Estimated by a model fitted to DFT

Crystal & Functional & Remark & Work of interfacial separation [J m-2] \\
\hline
Ag$_2$SiS$_3$(001) [P2$_1$/c] with a TaN(100) [Fm$\bar{3}$m] overlayer & ML-r2SCAN+rVV10 & this method failed a lab check: work of separation & 0.8 \\
CdSnAs$_2$(110) [I$\bar{4}$2d] with a NaInSe$_2$(10$\bar{1}$4) [R$\bar{3}$m] overlayer & ML-r2SCAN+rVV10 & - & 0.6 \\
Rb$_2$PbCl$_6$(111) [Fm$\bar{3}$m] with a MoTe$_2$(001) [P2$_1$/m] overlayer & ML-r2SCAN+rVV10 & this method failed a lab check: work of separation & 0.2 \\
Cu$_2$CdSnTe$_4$(101) [I$\bar{4}$2m] with a Nb$_2$B$_3$(010) [Cmcm] overlayer & ML-r2SCAN+rVV10 & this method failed a lab check: work of separation & 2.8 \\